At the ML-r2SCAN+rVV10 with HSE06 band edges level, Al2SiO5(001) (andalusite structure) with a Pd(001) overlayer shows an n-type barrier height of 4.1 eV.
According to ML-r2SCAN+rVV10, KNdTi2O6 (Fm-3m) has a shear modulus of 123 GPa.
At the ML-r2SCAN+rVV10 level, C7H16AgN3O4 (P-1) shows an E_form of -0.4 eV/atom.
At the ML-r2SCAN level, the (01-14) BaNa2SrLi2S4 surface (P3m1) shows a VBM depth below vacuum of 4.5 eV.
At the ML-r2SCAN with hybrid band edges level, a-Si0.8Tm0.2O1.9/GaN (remark: a learned potential made the glass; this method failed a lab check; 4f levels left out) shows a ΔE_c (insulator minus the semiconductor) of 3.6 eV.
According to ML-r2SCAN+rVV10 with HSE06 band edges, monolayer h-BN on RuAl(110) (remark: this method failed a lab check) has an n-type barrier height of 3.0 eV.
At the ML-r2SCAN with hybrid band edges level, amorphous Al2Ba2O5 on 3C-SiC (remark: a learned potential made the glass; this method failed a lab check) shows a ΔE_c (insulator minus the semiconductor) of 2.7 eV.
At the ML model of a dielectric-dependent hybrid+SOC level, the interface of β-(AlxGa1−x)2O3 (x = 0.375) with β-AlxIn1−xGaO3 (x = 0.75), coherently strained to (010)-oriented β-Al0.5In0.5GaO3 (remark: this method failed a lab check) shows a barrier height for holes going from the first layer to the second layer of 0.0 eV.
At the ML-r2SCAN level, MgZr3N (Pmmm) shows an E_form of -0.8 eV/atom.
At the ML-r2SCAN level, MgZr2N3 (Immm) shows a shear modulus of 167 GPa.
According to ML-r2SCAN, Y2AsP (P63/mmc) has an estimated E_gap of 0.0 eV.
According to an ML model of a dielectric-dependent hybrid+SOC, the interface of SrxCa1−xTiO3 (x = 0.5) with CaSnO3, coherently strained to (001)-oriented PbHf0.25Ti0.75O3 (remark: this method failed a lab check) has a barrier height for holes going from the first layer to the second layer of 1.0 eV.
At the ML-r2SCAN level, Ra2TcF8 (C2/m) shows a valence-band hole effective mass of 34 m₀.
At the ML-r2SCAN level, the (010) RbNa2AlO3 surface (Pmmn) (from the bulk band edges) shows a VBM depth below vacuum of 2.8 eV.
At the ML-r2SCAN+D3 level, amorphous S18Se7As8Te67 (remark: a learned potential made the glass) shows a formation energy of 0.1 eV/atom.
According to ML-HSE06, Gd2Ta2O5N2 (I4122) has an electronic dielectric constant of 5.1.